Approximate values from a learned model (not calculations).

Task: estimate the ML-r2SCAN+rVV10 result for a CuZn(110) coating on B-terminated ditungsten boride (001) (CuAl2 type) (remark: this method failed a lab check).
Answer: work of separation (WoS) 3.15 J/m^2

Q: What does ML-r2SCAN give for SnMg2P2S [P-3, #147] (temperature: 300)?
A: The average LTC at 300 K excluding isotope scattering, from r2SCAN Boltzmann transport calculations is 4.9 W/m·K.

Q: What does ML-r2SCAN+rVV10 give for a magnesium(0001) (P63/mmc)/cobalt(100) (Fm-3m) junction (remark: this method failed a lab check)?
A: The work of interfacial separation is 2.57 J/m^2.

Q: What does ML-r2SCAN give for GaSi3C3N [Cm, #8]?
A: The effective hole mass is 0.83 mₑ.

Q: What does ML-GW (G0W0 from r2SCAN) give for the silver magnesium indium telluride AgMgInTe3 [Cm, #8]?
A: The estimated band-gap energy is 1.44 eV.

Q: What does ML-r2SCAN+rVV10 with HSE06 band edges give for calcium(110) (Fm-3m) on a magnesium oxide (100) (Fm-3m) substrate (remark: this method failed a lab check)?
A: The Schottky barrier to the conduction band is 1.80 eV.

Q: What does ML-r2SCAN with hybrid band edges give for amorphous Sc0.9Hf0.1O1.55 on GaN (remark: a learned potential made the glass; this method failed a lab check)?
A: The conduction-band offset ΔEc (barrier for electrons) is 1.70 eV.

Task: estimate the ML-r2SCAN result for a (111) slab of intermetallic Ca9TaIr14Ru2 [Fd-3m, #227].
Answer: vacuum work function 2.75 eV

Task: estimate the ML-r2SCAN+rVV10 result for the (001) surface of Ca3ScAlN4 [Pnna].
Answer: IP 2.97 eV

Task: estimate the ML-r2SCAN result for the molybdenum chromium germanide MoCrGe [Imma, #74].
Answer: Drude plasma energy ħΩ_p 2.59 eV

Task: estimate the ML-r2SCAN+rVV10 with HSE06 band edges result for a rhodium(001) coating on zirconia(001) (baddeleyite structure).
Answer: Schottky barrier to the conduction band 1.76 eV

Q: What does ML-r2SCAN give for the (101) surface of Mn2Mg3C4 [C2/m]?
A: The vacuum work function is 3.75 eV.

Q: What does ML-r2SCAN+rVV10 give for Nb3Mg2YbSe8S3 [R3m, #160]?
A: The Drude plasma energy ħΩ_p is 0.81 eV.

Task: estimate the ML-HSE06 + spin-orbit coupling result for the interface of silicon with gallium arsenide, (001) orientation, at the in-plane lattice constant of Si0.25Ge0.75 (remark: this method failed a lab check).
Answer: valence band discontinuity ΔEv (positive if higher in the first layer) -0.15 eV

Task: estimate the ML-r2SCAN result for LiCuPRuF13 [P-1, #2].
Answer: effective hole mass 21.3 mₑ

Q: What does ML-r2SCAN+rVV10 give for the scandium gallium antimonide ScGa2Sb3 [Cc, #9]?
A: The bulk modulus B0 is 52 GPa.

Q: What does ML-HSE06, on the structure from r2SCAN give for the strontium titanium oxide SrTiO3 [R3c, #161]?
A: The electronic contribution to the relative permittivity at the HSE06 level is 4.94.

Q: What does an ML model of a dielectric-dependent hybrid + spin-orbit coupling give for the interface of silver niobate with potassium tantalate, (001) orientation, at the in-plane lattice constant of Ba0.5Ca0.5TiO3 (remark: this method failed a lab check)?
A: The valence band discontinuity ΔEv (positive if higher in the first layer) is 1.02 eV.

Task: estimate the ML-r2SCAN result for the sodium phosphide NaP15 [P-1, #2].
Answer: effective hole mass 1.93 mₑ

Task: estimate the ML-r2SCAN result for the magnesium indium nitride Mg6In2N [R3, #146].
Answer: E_f -0.28 eV per atom

Task: estimate the ML-r2SCAN result for amorphous silicon lanthanum yttrium aluminum oxide (Si0.47La0.34Y0.12Al0.07O1.735) (remark: a learned potential made the glass).
Answer: estimated bandgap with tail states 4.55 eV

Task: estimate the ML-r2SCAN result for a single Ag ↔ V site swap in intermetallic V3Ag [Pm-3n, #223] (charge: 0).
Answer: formation energy of a close antisite pair 0.42 eV

Q: What does ML-r2SCAN with HSE06 band edges give for interstitial O (O_{i}) in nickel titanium oxide Ni3Ti2O7 [Cmc21, #36] (remark: further charges may be stable)?
A: The ε(+/0) − Ev is 0.99 eV.

Task: estimate the ML-r2SCAN result for the (10-1) surface of Ca5As2Pd2Au11 [C2/m].
Answer: surface formation energy 0.79 J/m^2